# Predictions of a model fitted to DFT for real and hypothetical materials

[ML-DFT (r2SCAN)] KHF2 (I4/mcm), (101) surface, from the bulk band edges: E_vac − E_VBM = 8.00 eV